Surrogate-model predictions

With surrogate HSE06, we obtain for Ag on Hf's site next to C on O's site in monoclinic HfO2 (remark: shallow levels aren't counted) a (+4/+3) level measured from the valence band maximum of 1.25 eV. Calculations on Y occupying one Ge site adjacent to the Zn-on-Ge substitution in quartz-type GeO2 with ML-estimated HSE06 yield a fixed-charge binding energy (q = -2) of 0.24 eV. With ML-estimated r2SCAN, we obtain for Si(i), q = +2 in Cu2O [Pn-3m] (cuprite) a migration barrier of 0.76 eV. Calculations on the V_In-O_i complex in bixbyite In2O3 with ML-HSE06 yield a neutral binding energy of 1.52 eV. With ML-predicted HSE06, we obtain for the Na interstitial and interstitial Cu side by side in low quartz (SiO2) (remark: shallow levels aren't counted) a position of the +3/+2 level above the VBM of 0.91 eV. Calculations on interstitial As atoms carrying total charge +5 in zircon, ZrSiO4 with ML-predicted HSE06 yield an energy barrier for diffusion (excluding formation) of 1.41 eV. With surrogate HSE06, we obtain for a nearest-neighbor pair of nitrogen replacing a silicon atom and substitutional beryllium on the silicon sublattice in 4H-SiC a neutral binding energy of 2.59 eV. Calculations on the Si_i defect next to Ni at an interstitial site in diamond cubic Si with ML-predicted HSE06 yield an energy released by the reaction Ni_i(0) + Si_i(0) → Ni_i–Si_i(0) of 0.79 eV. Calculations on Fe replacing a Zr atom paired with a Mg atom occupying a Zr site in baddeleyite (ZrO2) with estimated HSE06 yield a binding energy of the pair in charge state -3 of -0.24 eV. With ML-estimated HSE06, we obtain for Cd substituting for Ga adjacent to a single Ca atom replacing Zn in InGaZnO4 [P2/m] (an ordered alloy) a fixed-charge binding energy for Ca_Zn(0) + Cd_Ga(+1) → Ca_Zn–Cd_Ga(+1) of 0.12 eV. With ML-predicted HSE06, we obtain for the first-neighbour pair formed by a single C atom replacing N and the N-on-Ga substitution in wurtzite GaN a neutral binding energy of 3.04 eV. With ML-HSE06, we obtain for Ge_int carrying total charge -2 in Al2O3 (θ-phase) a diffusion barrier of 0.62 eV. With ML-estimated HSE06, we obtain for the N_O substitutional defect next to a single Ca atom replacing Ti in anatase TiO2 [I41/amd] a pair binding energy at total charge 0 of 0.61 eV. With ML-estimated HSE06, we obtain for a single Co interstitial immediately neighbouring Mo occupying one Be site in wurtzite BeO [P63mc] (remark: shallow levels aren't counted) a 0/-1 thermodynamic level (from VBM) of 7.19 eV. Calculations on vanadium diffusing interstitially in tetragonal HfSiO4 [I41/amd, tetragonal] (zircon-type, q=+3) with ML-predicted DFT-HSE06 yield a migration barrier of 0.82 eV. Calculations on the 1NN complex of the I_O substitutional defect with a single Be interstitial in rutile SnO2 with estimated HSE06 (remark: shallow levels aren't counted) yield a transition level above valence band (+3/+1) of 2.69 eV. With estimated HSE06, we obtain for the nearest-neighbour configuration of the V_N defect and substitutional Cu on the B site in h-BN a binding energy (attraction positive) for Cu_B(-2) + v_N(0) → Cu_B–v_N(-2) of 3.59 eV. With ML-predicted HSE06, we obtain for a nearest-neighbor pair of a fluorine interstitial and a Cd_Te substitution in zinc-blende CdTe [F-43m] (remark: shallow levels aren't counted) a position of the +1/-1 level above the VBM of 1.38 eV. Calculations on the C-on-As substitution and substitutional Fe on the Ga site on neighbouring sites in zinc-blende GaAs with ML-HSE06 yield a complex binding energy with E_F at the valence band's top of 0.05 eV. Calculations on a complex of a Cl_i interstitial and a Li interstitial in diamond-cubic Ge [Fd-3m] with ML-estimated HSE06 (remark: shallow levels aren't counted) yield a transition level above valence band (+2/+1) of 0.37 eV. With estimated HSE06, we obtain for N on C's site next to interstitial K in diamond (remark: shallow levels aren't counted) a transition level above valence band (+1/0) of 2.76 eV. With surrogate HSE06, we obtain for Sb on Ga's site next to Se on O's site in β-Ga2O3 a binding energy (positive if they attract) (Fermi level at the host's own trapped hole's level) of -2.16 eV. Calculations on Y replacing a Hf atom beside As at a Zr site in HfZrO4 [Pc] (an ordered alloy) with estimated HSE06 yield an equilibrium binding energy at the host's own trapped hole's level of 0.26 eV. With surrogate HSE06, we obtain for a nearest-neighbor pair of a Li atom at an interstitial site and a S atom occupying a N site in wurtzite AlN a E_B (neutral) of 1.13 eV. Calculations on a Ca_Y substitution paired with a Fe interstitial in bixbyite Y2O3 with ML-HSE06 yield an association energy for Ca_Y(-1) + Fe_i(+3) → Ca_Y–Fe_i(+2) of 1.3 eV. With ML-r2SCAN, we obtain for As interstitial in charge state +3 in Sc2O3 (bixbyite) an activation energy for migration of 2 eV.